Estimated by a model fitted to DFT

{"formula": "wurtzite ZnO", "case": "Mo atom at an interstitial site in charge state 0", "xc": "surrogate r2SCAN", "hopping barrier for long-range diffusion [eV]": 1.22}
{"formula": "zinc-blende ZnS", "case": "0 state of interstitial Te", "xc": "surrogate r2SCAN", "activation energy for migration [eV]": 0.68}